The (010) facet of tetraindium triselenide (In4Se3) (Pnnm, #58) was studied in ML-r2SCAN+rVV10, where its ionization energy equals 5.03 eV.
The (01-11) facet of As3MnNb3O17 (P3m1, #156) was studied in ML-r2SCAN meta-GGA, where its ionization energy equals 7.48 eV.
The (021) facet of As2Cs2Zr (Ibam, #72) was studied in ML-r2SCAN+rVV10, where its ionization energy equals 2.42 eV.
The (01-1) facet of Bi4O7Se (P-1, #2) was studied in ML-r2SCAN+D4, where its ionization energy equals 5.27 eV.